A fitted model's guesses for real and hypothetical materials:

When orthorhombic La3Mn2N5 in Immm, No. 71 is calculated with ML-DFT (r2SCAN), the unscreened plasma frequency ωp from the r²SCAN functional is 1.42 eV.
We ran an ML model of the study of a defect (r²SCAN, against HSE06's band edges) on a hydrogen interstitial (H_i) in monoclinic zinc diphosphide in P21/c, No. 14 (remark: further charges may be stable) and found that its defect formation energy E_f (EF at midgap, most favorable chemical potentials) is 1.74 eV.
When the zinc self-interstitial (Zn_i) in monoclinic zinc metaphosphate in C2/c, No. 15 (growth conditions giving the lowest defect formation energy) is calculated with ML-r²SCAN with HSE06 band edges (remark: further charges may be stable), the formation energy with the Fermi level at midgap is 1.60 eV.
When substitutional magnesium on the potassium site (Mg_K) in triclinic potassium biselenite in P-1, No. 2 (growth conditions giving the lowest defect formation energy) is calculated with ML-r²SCAN with HSE06 band edges (remark: further charges may be stable), the formation energy with the Fermi level at midgap is 1.95 eV.
We ran ML-r²SCAN+rVV10 on ML Bi2Se3/Zr(0001) and found that its ideal work of separation (unrelaxed) is 5.38 J m⁻².
When crystalline MoZn on amorphous HfO2 is calculated with ML-DFT (r2SCAN) (remark: a learned potential made the glass), the work of separation W_sep without relaxation is 1.86 J m⁻².
When Mo(110) on top of CaCO3(10−14) is calculated with ML-r²SCAN+rVV10 (remark: this method failed a lab check), the work of separation (WoS) is 0.86 J m⁻².
When crystalline AgNi/a-Al2O3, interfacial oxygen 7 nm⁻² is calculated with ML-DFT (r2SCAN) (remark: a learned potential made the glass; this method failed a lab check), the EWF is 6.08 eV.
We ran ML-hybrid DFT (HSE06) on ZnSiMoO6 in P-421m and found that its estimated band gap is 2.93 eV.
We ran ML-DFT (r2SCAN) on cubic ordered Zr0.25Ti0.75FeSb in P-43m, No. 215 and found that its plasma energy ħω_p is 2.03 eV.
When orthorhombic InAlO in Imma, No. 74 is calculated with ML-DFT (r2SCAN), the plasma energy ħω_p is 4.93 eV.
We ran ML-r²SCAN with HSE06 band edges on LaZn4 on top of InAlAs2(001) (remark: this method failed a lab check) and found that its Schottky barrier Φn is 0.26 eV.
We ran ML-DFT (r2SCAN) on the (102) surface plane of tetragonal BeTiN2 in I-42d, No. 122 (from the bulk band edges) and found that its IP is 5.07 eV.
When a-Hf0.17As0.33Sb0.29Te0.21 is calculated with ML-r²SCAN+rVV10 (remark: a learned potential made the glass), the formation energy E_f is -0.24 eV/atom.
We ran ML-hybrid DFT (HSE06) on the (10-10) surface plane of hexagonal Ba3Co(CN)3 in P63/m, No. 176 (from the bulk band edges) and found that its IP is 1.95 eV.
We ran ML-r²SCAN on a learned potential's paths on strontium vacancy diffusion in monoclinic Sr3Th2NpN6 in C2/m, No. 12 (ion charge: 2, path: the easiest) and found that its E_mig is 1.38 eV.
We ran ML-HSE06 on a learned potential's paths on O migration by the vacancy mechanism in Li5VO(PO4)2 in Ibam (charge: -2, path: the easiest) and found that its E_mig is 0.73 eV.
When orthorhombic SrZnO in Cmmm, No. 65 is calculated with ML-DFT (r2SCAN), the rigidity modulus is 33.6 GPa.
When tetragonal Mg5Ag2Sb4 in I-42m, No. 121 is calculated with ML-GW (G0W0 from r²SCAN), the estimated band gap is 1.00 eV.
When TiCoSb(110) grown on Ge(111) is calculated with ML-r²SCAN+rVV10 with HSE06 band edges, the valence band offset of TiCoSb with respect to Ge is -0.72 eV.
When amorphous La64Si29Al7 oxynitride with 31% N is calculated with ML-r²SCAN+rVV10 (remark: a learned potential made the glass), the formation energy E_f is -2.88 eV/atom.
We ran ML-r²SCAN+rVV10 with HSE06 band edges on the SrRuO3(010)/ZnSiAs2(100) interface (remark: this method failed a lab check) and found that its Schottky barrier Φn is 0.97 eV.
We ran ML-r²SCAN+rVV10 on triclinic CuCdGe3P5 in P1, No. 1 and found that its rigidity modulus is 48.4 GPa.
We ran ML-r²SCAN+rVV10 on bilayer CuPdTe4 (remark: this method failed a lab check) and found that its interlayer separation energy is 0.584 J m⁻².
When orthorhombic MgPd3Ga2 in Pmc21, No. 26 is calculated with ML-DFT (r2SCAN), the formation energy from the elements is -0.68 eV/atom.
When the sodium self-interstitial (Na_i) in rhombohedral NaLaSe2 in R-3m, No. 166 (growth conditions giving the lowest defect formation energy) is calculated with ML-r²SCAN+rVV10 with HSE06 band edges (remark: further charges may be stable), the formation energy with the Fermi level at midgap is -0.27 eV.
We ran ML-DFT (r2SCAN) on Hg in Rh at 650 K and found that its GB segregation free energy is -0.70 eV.
We ran ML-r²SCAN+rVV10 with HSE06 band edges on KAgO(101) grown on KSmS2(10-14) (remark: 4f levels left out) and found that its valence band offset of KAgO with respect to KSmS2 is -0.29 eV.
When the (116) surface of Sr5Al2O8 in I4/mmm (from the bulk band edges) is calculated with ML-DFT (r2SCAN), the IP is 3.56 eV.
When cubic Cu3TcO4 in P-43m, No. 215 is calculated with ML-r²SCAN+U (remark: without LO-TO splitting), the maximum zone-center phonon frequency (no LO-TO splitting) is 737 cm⁻¹.
When Sn(100)/Ni3S2(10-11), lattice match 3 is calculated with ML-r²SCAN+rVV10 (remark: this method failed a lab check), the work of interfacial separation is 1.15 J m⁻².
When W on In's site in MgIn2WAs4 in I-42m (in the growth that favours it most) is calculated with ML-r²SCAN+rVV10 with HSE06 band edges (remark: further charges may be stable), the formation energy with the Fermi level at midgap is 2.88 eV.